According to ML-r2SCAN+rVV10, Bi1 Se8 Sn4 (space group R-3m) has a maximum plasma frequency of 2.54 eV.
At the ML-r2SCAN level, Ac1 Mg1 N1 Y2 (space group Imm2) shows a maximum plasma frequency of 2.87 eV.
At the ML-r2SCAN level, Al1 Ir1 Mn6 Sc4 (space group R-3) shows a maximum plasma frequency of 1.78 eV.
At the ML-r2SCAN level, Ga3Zn22 (space group C2/m) shows a maximum plasma frequency of 6.86 eV.
According to ML-r2SCAN, Fe3 Nb4 Sn1 (space group Pmm2) has a maximum plasma frequency of 2.39 eV.
According to ML-r2SCAN, Ca5Cr (space group C2/m) has a maximum plasma frequency of 2.73 eV.
According to ML-r2SCAN, Ga2 Sr1 (space group P6/mmm) has a maximum plasma frequency of 4.12 eV.
According to ML-r2SCAN+rVV10, Bi5 Sb1 Y6 (space group Pcca) has a maximum plasma frequency of 2.07 eV.
At the ML-r2SCAN level, C3 Hf2 Y1 (space group P-3m1) shows a maximum plasma frequency of 4.83 eV.
According to ML-r2SCAN, Cu13 Ge10 La6 Sr1 W3 (space group P-421m) has a maximum plasma frequency of 2.46 eV.
At the ML-r2SCAN level, Cu7 Ga5 Rh4 Sr1 (space group I4/mmm) shows a maximum plasma frequency of 4.53 eV.
At the ML-r2SCAN level, Ir5 Pd5 Y2 (space group Pmmm) shows a maximum plasma frequency of 5.17 eV.